Estimated by a model fitted to DFT

When the cubic GaP(100)/orthorhombic BaTiO3(010) interface is calculated with surrogate r2SCAN+rVV10, the W_sep is 0.96 J/m^2.
We ran surrogate r2SCAN+rVV10 on the orthorhombic CoGe2(201)/rhombohedral Bi4Se3(0001) interface and found that its W_sep is 0.79 J/m^2.
When the cubic SrTl(100)/antifluorite Ir2P(110) interface is calculated with surrogate r2SCAN+rVV10, the W_sep is 2.42 J/m^2.
We ran surrogate r2SCAN+rVV10 on the tetragonal Sr3Ti2O7(001)/orthorhombic AgCuS(010) interface and found that its W_sep is 0.37 J/m^2.
We ran surrogate r2SCAN+rVV10 on I4/mmm WSi2(001) on P-3m1 PtSe2(0001) and found that its W_sep is 0.99 J/m^2.
When the cubic LuPd(110)/trigonal CdAs2O6(10-10) interface is calculated with surrogate r2SCAN+rVV10 (remark: this method failed a lab check: work of separation), the W_sep is 4.44 J/m^2.
We ran surrogate r2SCAN+rVV10 on the B2 VTc(100)/hexagonal TaB2(10-11) interface and found that its W_sep is 4.96 J/m^2.
When the tetragonal Sn(110)/antiperovskite Ti3InN(110) interface is calculated with surrogate r2SCAN+rVV10, the W_sep is 3.39 J/m^2.
When the hexagonal Zr(0001)/hexagonal Be(0001) interface is calculated with surrogate r2SCAN+rVV10, the W_sep is 3.62 J/m^2.
We ran surrogate r2SCAN+rVV10 on C2/m NbSb2(20-1) on P42/mnm FeF2(101) (remark: this method failed a lab check: work of separation) and found that its W_sep is 0.89 J/m^2.
We ran surrogate r2SCAN+rVV10 on the cubic Laves phase HfMo2(111)/rhombohedral NiCl2(0001) interface (remark: this method failed a lab check: work of separation) and found that its W_sep is 0.61 J/m^2.
We ran surrogate r2SCAN+rVV10 on the wurtz-stannite Cu2HgSiSe4(010)/rhombohedral CdCl2(0001) interface and found that its W_sep is 0.23 J/m^2.
We ran surrogate r2SCAN+rVV10 on the orthorhombic Ag2SeO4(001)/orthorhombic BaCO3(100) interface and found that its W_sep is 0.72 J/m^2.
When I4/mmm NbGa3(001) on Im-3m Nb(100) is calculated with surrogate r2SCAN+rVV10, the W_sep is 3.54 J/m^2.
We ran surrogate r2SCAN+rVV10 on the tetragonal Mo2B(001)/α-Pt2Si(100) interface and found that its W_sep is 4.31 J/m^2.
When the orthorhombic ScGe(111)/tetragonal Ga2Te5(121) interface is calculated with surrogate r2SCAN+rVV10 (remark: this method failed a lab check: work of separation), the W_sep is 1.09 J/m^2.
When the anti-ThCr2Si2-type Gd2BiO2(001)/kesterite Cu2ZnSnS4(100) interface is calculated with surrogate r2SCAN+rVV10 (remark: this method failed a lab check: work of separation), the W_sep is 2.94 J/m^2.
When Pm-3m BaMoO3(100) on Im-3m Fe(110) is calculated with surrogate r2SCAN+rVV10, the W_sep is 2.84 J/m^2.
We ran surrogate r2SCAN+rVV10 on the hexagonal Zr(10-10)/rhombohedral Al2O3(01-12) interface (remark: this method failed a lab check: work of separation) and found that its W_sep is 2.07 J/m^2.
When the trigonal TiTe2(0001)/cubic LaPd3(111) interface is calculated with surrogate r2SCAN+rVV10, the W_sep is 1.33 J/m^2.
We ran surrogate r2SCAN+rVV10 on Au(111) on SrVO3(110) (cubic perovskite structure) (remark: this method has passed no lab check, and failed one on pairs that react) and found that its W_sep is 0.79 J/m^2.
We ran surrogate r2SCAN+rVV10 on the Ruddlesden-Popper Ca3Ti2O7(100)/tetragonal BaO2(001) interface and found that its W_sep is 1.32 J/m^2.
We ran surrogate r2SCAN+rVV10 on the Zr(0001)–polar orthorhombic hafnia-type HfO2(210) interface (remark: this method failed a lab check: a work of adhesion's change between two substrates) and found that its W_sep is 2.14 J/m^2.
When the RuAl(110)–GaPO4(01−12) interface is calculated with surrogate r2SCAN+rVV10 (remark: this method failed a lab check: a work of adhesion's change between two substrates), the W_sep is 1.4 J/m^2.
We ran surrogate r2SCAN+rVV10 on the hexagonal Zr(0001)/bcc Na(110) interface and found that its W_sep is 1.3 J/m^2.
We ran surrogate r2SCAN+rVV10 on Pm-3m Sr3SnO(100) on P63/mmc Er(0001) and found that its W_sep is 1.62 J/m^2.
We ran surrogate r2SCAN+rVV10 on the bct Pa(101)/L21 Co2FeAl(111) interface and found that its W_sep is 5.8 J/m^2.
We ran surrogate r2SCAN+rVV10 on the rutile IrO2(100)/D88 Ti5Si3(10-11) interface and found that its W_sep is 5.51 J/m^2.
When the orthorhombic Y3Ge4(001)/cubic BaSnO3(100) interface is calculated with surrogate r2SCAN+rVV10 (remark: this method failed a lab check: work of separation), the W_sep is 2.32 J/m^2.
When the anti-ThCr2Si2-type La2BiO2(103)/monoclinic ZrTe3(001) interface is calculated with surrogate r2SCAN+rVV10, the W_sep is 0.8 J/m^2.
When the tetragonal YSi2(001)/trigonal TiTe2(0001) interface is calculated with surrogate r2SCAN+rVV10, the W_sep is 0.46 J/m^2.
We ran surrogate r2SCAN+rVV10 on the hexagonal LiPd(0001)/wurtzite-derived Mg2PN3(100) interface (remark: this method failed a lab check: work of separation) and found that its W_sep is 1.11 J/m^2.